Predictions of a model fitted to DFT (not first-principles results)

compound  symmetry  functional  estimated band gap [eV]
La6TeSe2Br5  Amm2  ML-HSE06 hybrid DFT  0.0
BaGe2O4  Pnma  ML-HSE06 hybrid DFT  4.4
K5AsTe  #15  ML-HSE06 hybrid DFT  1.0
BaAl2I2Cl6  #12  ML-HSE06 hybrid DFT  5.2
NbVS2N2  #109  ML-HSE06 hybrid DFT  0.0
ordered Hg0.75Mg0.25S  #88  ML-GW (G₀W₀@HSE06)  1.7
CsBS6  #31  ML-HSE06 hybrid DFT  3.2
Rb2Pb2Te3  C2/c  ML-HSE06 hybrid DFT  1.4